Output of a DFT surrogate for possibly hypothetical materials (not calculations).

Crystal, Symmetry, System, Functional, Valence band maximum below the vacuum level [eV]
Y3ZnAlS7(100) surface, No. 33, -, ML-r²SCAN, 5.85
YAgI4(130) surface, No. 65, -, ML-r²SCAN, 6.09
Mg4HgCa4S9(11-20) surface, No. 156, -, ML-r²SCAN, 5.28
Bi2TeSe2(0001) surface, No. 166, -, ML-r2SCAN+D4, 5.98
Cu2CdSiP4, Pc, (010) surface, ML-r2SCAN+rVV10, 4.93
SrMg2Si2O7(111) surface, No. 15, -, ML-r2SCAN+U, 5.86
RuGe4P4(210) surface, No. 1, -, ML-r2SCAN+rVV10, 5.22
BiNbO4, Pbcn, (111) surface, ML-r2SCAN+rVV10, 6.89
magnesium nitride(0001) surface, No. 164, -, ML-r²SCAN, 3.33
Sb8PN7(11-20) surface, No. 156, -, ML-r2SCAN+rVV10, 4.67
NaMg4P3(0001) surface, No. 166, -, ML-r2SCAN+rVV10, 3.03
TlAgTe(110) surface, No. 87, -, ML-r2SCAN+rVV10, 4.43
BaAl2HfO6, C2, (20-1) surface, ML-r²SCAN, 5.92
LiLu2AlO6, P21/c, (100) surface, ML-r²SCAN, 5.47
RbIn4As3Te2(001) surface, No. 115, -, ML-r²SCAN, 2.04
MoO3, P63, (11-20) surface, ML-r2SCAN+U, 8.44